Machine-learning estimates, not calculations

monoclinic HfO2 in P21/c, Hf on O's site next to a vacancy of O by ML-estimated HSE06 hybrid DFT -> pairing energy (Hf_O× + V_O× ⇌ (Hf_O-V_O)×, energy released on pairing) 1.48 eV
4H-SiC in P63mc, F on C's site next to interstitial vanadium (V, which isn't a vacancy) by surrogate HSE06 hybrid DFT (remark: shallow levels aren't counted) -> (0/1+) thermodynamic transition level above the valence band edge 1.94 eV
α-alumina in R-3c, pair made of Al-site Y and Al-site Zr by ML-HSE06 hybrid DFT -> pairing energy (Y_Al× + Zr_Al′ ⇌ (Y_Al-Zr_Al)′, energy released on pairing) 0.75 eV